These notes report only estimates from a machine-learned model of what the named methods would give, not calculations or measurements. Some random noise has been added.

The solute segregation energy (energy with the dopant at its preferred interface site less that with it in the semiconductor) that estimated r2SCAN assigns to one Cl atom in an interstitial position at the boundary between Si(001) and a film of amorphous Hf2La2O7 (remark: an idealized interface; a learned potential made the glass) is -3.2 eV.
Evaluating the defect-defect binding energy for a pair of adjacent defects in silicon comprising the Sc-on-Si substitution and substitutional Al on the Si site (remark: all defects neutral) with estimated HSE06 gives 0.84 eV.
The table lists the estimated r2SCAN relaxed separation work for Co(0001) on CeO2(111) (fluorite structure) with 10.5 B atoms per square nanometre trapped beneath the film (remark: not checked against measurements) as 2.24 J/m².
We report the estimated r2SCAN work of adhesion (energy per area to part the interface into relaxed surfaces, leaving the impurity where the energy is lower) for Ca(111)/bixbyite-type Sc2O3(110) with Ti at 1 monolayer coverage between film and substrate (remark: not checked against measurements) as about 1.4 J/m2.
Estimated defect-pair binding energy for the first-neighbour pair formed by a single F interstitial and the vanadium-on-Al substitution in zinc-blende AlAs (remark: all defects neutral) (estimated HSE06): 1.9 eV.
